Estimated by a model fitted to DFT

Compound; Functional; Remark; Ideal work of separation (W_sep) [J/m^2]
P6₃/mmc titanium(0001) on a P2₁/m hafnium trisulfide (001) substrate; surrogate r2SCAN+rVV10; this method failed a lab check: work of separation; 3.62
I-4 ZnAl2Te4(100) on Ibam SiSe2(010); surrogate r2SCAN+rVV10; -; 0.17
R3̄m HgIn(011̄2) on a Fm3̄m barium oxide (100) substrate; surrogate r2SCAN+rVV10; this method failed a lab check: work of separation; 0.76
Cmce gallium(001) on a Pm3̄m YPt₃(111) substrate; surrogate r2SCAN+rVV10; -; 2.68
Pm-3m ScAl3(110) on P6/mmm YB2(10-11); surrogate r2SCAN+rVV10; -; 2.34
Cmc2₁ tungsten diphosphide (111) on a Fddd titanium disilicide (010) substrate; surrogate r2SCAN+rVV10; -; 2.62
P6/mmm LaCu₂(101̄0) on a Pnma lanthanum indate (100) substrate; surrogate r2SCAN+rVV10; this method failed a lab check: work of separation; 2.19
P6₃/mmc zinc(0001) on a Pm3̄m NbRh₃(111) substrate; surrogate r2SCAN+rVV10; -; 3.23
Pnma Cr₃C(010) on an I4/mcm pentavanadium trisilicide (101) substrate; surrogate r2SCAN+rVV10; -; 5.66
Fd3̄m LaRh₂(111) on a C2/c zinc metasilicate (110) substrate; surrogate r2SCAN+rVV10; this method failed a lab check: work of separation; 1.82
Pm3̄n V₃Sb(110) on an Aea2 Si₂CN₄(100) substrate; surrogate r2SCAN+rVV10; this method failed a lab check: work of separation; 3.16
Fm3̄m tantalum carbide (100) on a Fm3̄m calcium telluride (100) substrate; surrogate r2SCAN+rVV10; this method failed a lab check: work of separation; 0.65
I4̄2d silver indium selenide (101) on a R3̄m RbNdSe₂(0001) substrate; surrogate r2SCAN+rVV10; -; 0.34
Fm-3m LaSe(100) on Pnma AlO2H(100); surrogate r2SCAN+rVV10; this method failed a lab check: work of separation; 0.84
Fm3̄m indium monotelluride (100) on a P6₃/mmc vanadium aluminum carbide (101̄0) substrate; surrogate r2SCAN+rVV10; -; 1.09
Ibam Ti₆Ge₅(010) on a Pa3̄ SrN₂O₆(110) substrate; surrogate r2SCAN+rVV10; this method failed a lab check: work of separation; 2.97